Surrogate-model predictions (not simulated directly).

Formula, Theory, Remark, Interfacial work of separation [J m⁻²]
Cd(0001) on HfO2(101) (tetragonal zirconia structure), ML-r2SCAN+rVV10, this method failed a lab check, 0.51
Pt3Sn (111)/HfO2 (−111) (baddeleyite type), ML-r2SCAN+rVV10, this method failed a lab check, 1.07
TiAl (101)/Fe2P-structured Pd2Si (0001), ML-r2SCAN+rVV10, this method failed a lab check, 3.26
Rh(111) on Ti2N(101) (anti-rutile structure), ML-r2SCAN+rVV10, this method failed a lab check, 4.29
V (110)/fluorite-structured BaF2 (110), ML-r2SCAN+rVV10, this method failed a lab check, 0.71
Cu (001)/M′-fergusonite-structured YTaO4 (010), ML-r2SCAN+rVV10, this method failed a lab check, 0.72
Nb(110) on TiSi2(010) (C54 structure), ML-r2SCAN+rVV10, this method failed a lab check, 4.09
Cr (110)/anti-CdI2-structured Nb2C (01−12), ML-r2SCAN+rVV10, this method failed a lab check, 3.57
RuAl (110)/thortveitite-structured Sc2Si2O7 (110), ML-r2SCAN+rVV10, this method failed a lab check, 1.03
Ba (110)/GeO2 (101) (rutile type), ML-r2SCAN+rVV10, this method failed a lab check, 2.83
Tl (0001)/Ti-terminated 211 MAX-structured Ti2AlC (0001), ML-r2SCAN+rVV10, this method failed a lab check, 2.43
Ir (001)/rock salt-structured NbC (001), ML-r2SCAN+rVV10, this method failed a lab check, 4.00
W (110)/thortveitite-structured Sc2Si2O7 (110), ML-r2SCAN+rVV10, this method failed a lab check, 1.36
Pd (001)/HfO2 (001) (tetragonal zirconia type), ML-r2SCAN+rVV10, this method failed a lab check, 1.31
La (001)/matlockite-structured LaOCl (001), ML-r2SCAN+rVV10, this method failed a lab check, 0.67
CoAl (110)/Fe2P-structured Pd2Si (11−21), ML-r2SCAN+rVV10, this method failed a lab check, 3.32
RuAl (110)/Ga2O3 (100) (β-gallia type), ML-r2SCAN+rVV10, this method failed a lab check, 1.05
Bi (0001)/rutile-structured SnO2 (101), ML-r2SCAN+rVV10, this method failed a lab check, 0.67
CoAl (110)/anti-CdI2-structured Ta2C (0001), ML-r2SCAN+rVV10, this method failed a lab check, 5.01
Zr(0001) on V-ended VB2(0001) (aluminium diboride structure), ML-r2SCAN+rVV10, this method failed a lab check, 4.57
CuPd(110) on N-ended MoN(11−20) (δ-MoN structure), ML-r2SCAN+rVV10, this method failed a lab check, 1.82
Bi (0001)/B-terminated aluminium diboride-structured VB2 (0001), ML-r2SCAN+rVV10, this method failed a lab check, 1.02
Ru (0001)/fluorite-structured CoSi2 (111), ML-r2SCAN+rVV10, this method failed a lab check, 4.46
Y (0001)/O-terminated delafossite-structured PdCoO2 (0001), ML-r2SCAN+rVV10, this method failed a lab check, 5.50